Neural-network predictions for materials that may not exist

Crystal, Space group, System, Functional, Remark, Result
K₄₈Se₂₈Ti₂₄ glass, -, -, ML-r²SCAN with HSE06's shift, a learned potential made the glass; this method failed a lab check, predicted Tauc bandgap Eg 2.28 eV
rhombohedral calcium magnesium carbonate, #148, Y substitutional on Ca (Y_Ca), ML-DD-RSH-CAM, further charges may be stable, (+1/0) donor level above the valence band 7.65 eV
orthorhombic SrNiN, #62, -, "ML-r²SCAN, quasi-harmonic to first order", -, mean linear thermal expansion coefficient at 300 K from r2SCAN 10.1 ×10⁻⁶ K⁻¹
Pt3Sn(111) on Li2SiO3(100) (lithium metasilicate structure), -, -, ML-r²SCAN+rVV10, this method failed a lab check, interfacial work of separation 0.61 J m-2
orthorhombic LaCo₂Zn, #51, -, ML-r²SCAN, -, E_f -0.14 eV/atom
monoclinic BiGaIr₂S₆, #11, Sn substitutional on Bi (Sn_Bi), ML-r²SCAN with HSE06 band edges, further charges may be stable, acceptor ionization energy (0/-1) 0.15 eV
junction between In₀.₆₂₅Al₀.₀₆₂₅Ga₀.₃₁₂₅P and In₀.₀₆₂₅Al₀.₃₁₂₅Ga₀.₆₂₅As₀.₅P₀.₅ grown on GaAs(110), -, -, ML-HSE06 with spin–orbit coupling, this method failed a lab check, valence band offset Ev(In₀.₆₂₅Al₀.₀₆₂₅Ga₀.₃₁₂₅P) − Ev(In₀.₀₆₂₅Al₀.₃₁₂₅Ga₀.₆₂₅As₀.₅P₀.₅) -0.08 eV
monoclinic niobium oxynitride, #14, W substitutional on Nb (W_Nb), ML-r²SCAN with HSE06 band edges, further charges may be stable, acceptor ionization energy (0/-1) 2.73 eV
trigonal YMgIr₂Ga₂, #164, -, ML-GGA-PBEsol, -, ρ(300 K) 19.6 uOhm cm
"Si(001) contacted by NbPt₂, with interfacial As", -, -, ML-r²SCAN, -, energy per unit interface area 0.15 J m-2
monoclinic CaB₂S₄, #14, -, ML-r²SCAN, -, hole eff. mass 1.71 m₀
HfSe₃(101)/Cu₃NbSe₄(100) interface, -, -, ML-r²SCAN+rVV10 with HSE06 band edges, -, valence band offset Ev(HfSe₃) − Ev(Cu₃NbSe₄) 0.22 eV